- BaFe4Pt2 (C2/m, #12): ML-r²SCAN highest magnetic moment on any atom 3.14 μB